A fitted model's guesses for materials that may not exist:

We ran ML-r²SCAN on NbNi14Sn [P4/mmm] and found that its predicted band gap with spin-orbit coupling is 0.00 eV. We ran ML-HSE on orthorhombic Ca<sub>2</sub>ZnSb<sub>2</sub> [Ibam] and found that its predicted band gap with spin-orbit coupling is 0.27 eV. When tetragonal K<sub>2</sub>CuBiSe<sub>4</sub> [I-4] is calculated with ML-HSE, the predicted band gap with spin-orbit coupling is 0.86 eV. We ran ML-r²SCAN on La2Ni6As3 [C2/m] and found that its predicted band gap with spin-orbit coupling is 0.00 eV.